Machine-learning estimates, not calculations

surrogate hybrid DFT (HSE06) predicts that a complex of antisite nitrogen on the oxygen sublattice and a tin atom occupying a silicon lattice site in Si2N2O in #36 has a pair binding energy ((N_{O}–Sn_{Si})[0] formed from N_{O}[0] + Sn_{Si}[0], isolated defects minus complex) of 0.18 eV.
ML-predicted hybrid DFT (HSE06) predicts that a complex of an iron atom occupying an aluminum lattice site and a germanium atom occupying an aluminum lattice site in AlN has a pair binding energy ((Fe_{Al}–Ge_{Al})[+1] formed from Fe_{Al}[0] + Ge_{Al}[+1], isolated defects minus complex) of -0.01 eV.
ML-hybrid DFT (HSE06) gives a complex of a silver atom occupying a silicon lattice site and a scandium atom occupying a carbon lattice site in 4H-SiC a pair binding energy ((Ag_{Si}–Sc_{C})[-1] formed from Ag_{Si}[-1] + Sc_{C}[0], isolated defects minus complex) of 2.57 eV.
ML-hybrid DFT (HSE06) predicts that As on La's site next to interstitial F in hexagonal La2O3 in P-3m1 has a pair binding energy ((As_{La}–F_{i})[-3] formed from As_{La}[-2] + F_{i}[-1], isolated defects minus complex) of 0.27 eV.
ML-predicted DFT (r2SCAN) gives niobium hopping between interstitial positions in rutile SnO2 in #136 (q = +5) a migration barrier of 1.1 eV.
ML-predicted hybrid DFT (HSE06) gives a complex of a boron atom occupying a hafnium lattice site and a silicon atom occupying a zirconium lattice site in ordered Hf0.5Zr0.5O2 in #7 (ordered alloy) (remark: shallow levels aren't counted) a (+2/+1) thermodynamic transition level below the conduction band edge of 4.82 eV.
surrogate hybrid DFT (HSE06) predicts that Hf on Ga's site next to Hf on Ga's site in β-Ga2O3 in C2/m has a pair binding energy (E_F at the CBM, isolated defects minus complex) of -0.32 eV.
ML-predicted hybrid DFT (HSE06) gives niobium hopping between interstitial positions in orthorhombic YF3 in #62 (q = +1) a migration barrier of 1.39 eV.
estimated hybrid DFT (HSE06) predicts that Li on Ga's site next to interstitial Ga in wurtzite GaN in P63mc has a pair binding energy (E_F at midgap, isolated defects minus complex) of 5.58 eV.
surrogate hybrid DFT (HSE06) predicts that a complex of a magnesium atom occupying a silicon lattice site and a sodium atom occupying a silicon lattice site in alpha-quartz SiO2 (remark: shallow levels aren't counted) has a (-1/-2) thermodynamic transition level above the valence band edge of 3.97 eV.
ML-hybrid DFT (HSE06) predicts that palladium hopping between interstitial positions in GaSb (q = +1) has a migration barrier of 0.24 eV.
surrogate hybrid DFT (HSE06) gives Ag on Ti's site next to Cl on O's site in anatase TiO2 in I41/amd a pair binding energy (neutral defects, isolated defects minus complex) of 3.47 eV.
ML-estimated DFT (r2SCAN) predicts that vacancy-assisted diffusion of substitutional manganese on boron sites in zincblende BAs in #216 (q = +1) has a migration barrier of 4 eV.
ML-predicted hybrid DFT (HSE06) predicts that nitrogen hopping between interstitial positions in ZnTe (q = -3) has a migration barrier of 1.43 eV.
surrogate hybrid DFT (HSE06) predicts that S on O's site next to a vacancy of O in rhombohedral LaAlO3 in R-3c has a pair binding energy ((S_{O}–Vac_{O})[+4] formed from S_{O}[+2] + Vac_{O}[+2], isolated defects minus complex) of 0.34 eV.
ML-predicted hybrid DFT (HSE06) predicts that a complex of a germanium atom occupying a silicon lattice site and a nitrogen atom occupying an oxygen lattice site in hafnon (HfSiO4) (remark: shallow levels aren't counted) has a (+4/+2) thermodynamic transition level below the conduction band edge of 6.22 eV.